Predictions of a model fitted to DFT (not simulated directly).

With ML-r2SCAN with hybrid band edges, we obtain for the Ga0.6Al0.4O1.5/AlGaAs2 heterojunction (remark: a learned potential made the glass; this method failed a lab check) a conduction-band offset ΔEc (Ga0.6Al0.4O1.5 relative to AlGaAs2) of -0.18 eV.

Calculations on a (011)-oriented monoclinic Ta2NiAs surface (P21/m, no. 11) with ML-r2SCAN+rVV10 yield a surface energy σ of 2.32 J/m².

With ML-r2SCAN, we obtain for monoclinic Li2AgH6C6O9 (P21/c, no. 14) a total (electronic + ionic) dielectric constant of 5.77.

With ML-r2SCAN+rVV10, we obtain for a-Si5S72Te23 (remark: a learned potential made the glass) a density ρ of 3.09 g/cm3.

Calculations on a (0001)-oriented trigonal Zr3AgPd2Pt2 surface (P-31m, no. 162) with ML-r2SCAN yield a surface energy σ of 1.36 J/m².

Calculations on hexagonal LaAl2 (lanthanum dialuminide) (P6/mmm, no. 191) with ML-r2SCAN yield an electrical resistivity at 300 K of 41.6 micro-ohm cm.

With ML-HSE06, we obtain for Zn2Co6CuO12 (Imma) a predicted bandgap of 2.84 eV.

With ML-r2SCAN, we obtain for a (10-10)-oriented hexagonal Mo3SrTl2O9 surface (P63/mmc, no. 194) a surface energy σ of 0.76 J/m².

With ML-HSE06+SOC, we obtain for In0.125Al0.3125Ga0.5625As/GaAs0.4375P0.5625 on GaAs(001) (remark: this method failed a lab check) a CBO (GaAs0.4375P0.5625 − In0.125Al0.3125Ga0.5625As) of 0.09 eV.

Calculations on substitutional Ca on the Mg site in melilite-type barium magnesium disilicate with ML-r2SCAN with HSE06 band edges (remark: further charges may be stable) yield a (0/-) CTL above the VBM of 6.52 eV.

Calculations on YOBr (2L) with ML-r2SCAN+rVV10 (remark: this method failed a lab check) yield an ideal work of separation of 0.242 J/m².

Calculations on the Fm-3m RbBr(110)/P41212 TeO2(100) interface, lattice match 2 with ML-r2SCAN+rVV10 (remark: this method failed a lab check) yield a work of separation W_sep of 0.32 J/m².

Calculations on the interchange of one Re atom and one Si atom in orthorhombic HoRe4Si2 (Pnnm, no. 58) (charge: 0) with ML-r2SCAN yield a formation energy of a pair of neighbouring anti-site defects of 2.84 eV.

With ML-r2SCAN+rVV10 with HSE06 band edges, we obtain for the 1L GeSe/Pd(111) interface (remark: this method failed a lab check) an n-type barrier height of 0.91 eV.

Calculations on the CaMoO4(001)–AgMg(110) interface with ML-r2SCAN+rVV10 (remark: this method failed a lab check) yield a work of separation W_sep of 0.76 J/m².

Calculations on cubic Ca2MgCuO6 (Pm-3m, no. 221) with ML-r2SCAN, quasi-harmonic to first order yield an average linear CTE at 300 K (r2SCAN) of 15.0 ppm/K.

Calculations on Li on Mg's site in Mg2CdZn2Te5 (I-4m2) with ML-r2SCAN+rVV10 with HSE06 band edges (remark: further charges may be stable) yield a (0/-) CTL above the VBM of 0.18 eV.

Calculations on the (001) surface of K6U5V2O23 (P21/c) with ML-r2SCAN yield a surface energy σ of 0.48 J/m².

Calculations on Zr2Sb2O (I4/mmm) with ML-r2SCAN yield an incompressibility of 76 GPa.

With ML-r2SCAN, we obtain for rhombohedral CsNaIn2O4 (R-3m, no. 166) an ε∞ of 3.79.

With ML-r2SCAN+rVV10, we obtain for a-As11Ge13Se76 (remark: a learned potential made the glass) a density ρ of 4.23 g/cm3.

Calculations on amorphous 37Y2O3-51.9ZrO2-11.1Nb2O5 (mol%) with ML-r2SCAN with HSE06's shift (remark: a learned potential made the glass; this method failed a lab check) yield a predicted optical band gap Eg from the Tauc plot of 4.60 eV.

With ML-r2SCAN+D3, we obtain for amorphous Ge24S52Te24 (remark: a learned potential made the glass) a formation energy per atom of -0.15 eV atom⁻¹.

Calculations on a (100)-oriented cubic GaCdAs surface (F-43m, no. 216) with ML-RPBE yield an E_ads(H) from RPBE of 0.39 eV.

With ML-r2SCAN, we obtain for ZrCr2/Ga2AsSb(001) an interfacial energy σ of -0.04 J/m².

Calculations on triclinic C32H22CuN8Te4S4 (P1, no. 1) with ML-HSE06 yield a predicted bandgap of 1.19 eV.

Calculations on a-Sb52Ge18Te30 with ML-r2SCAN+rVV10 (remark: a learned potential made the glass) yield a density ρ of 5.93 g/cm3.

Calculations on the 1L InSe/Ti(0001) interface with ML-r2SCAN+rVV10 with HSE06 band edges (remark: this method failed a lab check) yield an n-type barrier height of 0.99 eV.

Calculations on a (010)-oriented orthorhombic K4CuInAs4 surface (I222, no. 23) with ML-r2SCAN yield an E_vac − E_VBM of 2.13 eV.

Calculations on a-Zr53N47 with ML-r2SCAN (remark: a learned potential made the glass) yield a formation energy per atom of -1.51 eV atom⁻¹.

With ML-r2SCAN, we obtain for orthorhombic RbBePO4 (rubidium beryllium phosphate) (Pnma, no. 62) a hole effective mass of 3.5 m0.

With ML-r2SCAN+rVV10, we obtain for the interchange of one Ga atom and one Al atom in tetragonal AlGaAs2 (I-42d, no. 122) (charge: 0) a formation energy of a pair of neighbouring anti-site defects of 0.03 eV.